Rough figures, taken from calculations and perturbed at random

{"compound": "polar orthorhombic HfO2", "system": "Mg on the Hf site next to N on the O site", "method": "approximate HSE06", "remark": "the host may rearrange around Mg_Hf–N_O(+5); Mg_Hf–N_O(+5) may not be converged; the host may rearrange around Mg_Hf(0); the host may rearrange around N_O(+5); N_O(+5) may not be converged", "binding energy (positive if they attract) (Mg_Hf(0) + N_O(+5) → Mg_Hf–N_O(+5)) [eV]": 2.64}
{"compound": "4H-SiC", "system": "vacant C site paired with an empty C lattice site at nearest-neighbour distance", "method": "approximate HSE06", "transition level above valence band (+4/+3) [eV]": 0.22}
{"compound": "wurtzite GaN", "space_group": "P63mc", "system": "Be_Ga-Sc_Ga complex", "method": "approximate HSE06", "energy released by the reaction Be_Ga(-1) + Sc_Ga(0) → Be_Ga–Sc_Ga(-1) [eV]": -0.16}
{"compound": "HfZrO4", "space_group": "Pc", "system": "substitutional Sc on the Hf sublattice next to an Y atom occupying a Zr site, an ordered alloy", "method": "approximate HSE06", "transition level below conduction band (0/-2) [eV]": 4.92}
{"compound": "Si-I", "system": "Bi on Si's site next to Ge on Si's site", "method": "approximate HSE06", "binding energy, neutral complex from neutral partners [eV]": -0.15}
{"compound": "α-Al2O3", "system": "Zr-on-Al substitution as a nearest neighbour of a single Si atom replacing Al", "method": "approximate HSE06", "defect-pair binding energy for Si_Al(+1) + Zr_Al(-1) → Si_Al–Zr_Al(0) [eV]": 2.89}